Estimates, from a fitted model

Columns: ML-estimated mean atomic volume [Å^3]; ML-estimated formation enthalpy [eV atom⁻¹]
Cs2ThP2Sb4O18, 15.7, -2.27
potassium hexafluoroprotactinate(V) (KPaF6), 17.2, -3.80
NpRhO3F6, 15.0, -2.24
Tb2U3Au6, 22, -0.62
U2AsC2, 16.5, -0.54
Li3UCu4Se6, 19.7, -0.88
NpAsS, 21, -1.49
Th4Ni10In21, 20, -0.34
KUSO6F, 15.7, -2.56
As4Dy3P9Th3Zn9, 21, -0.94
ThFe4, 15.8, -0.10
PrAm4S5, 23, -2.25
NaCsU3O10, 16.4, -3.09
KU4H2O2, 17.1, -1.23
MgSbThN (R-3m, rhombohedral), 22, -1.28
Rb4Sn(USe3)4, 31, -1.45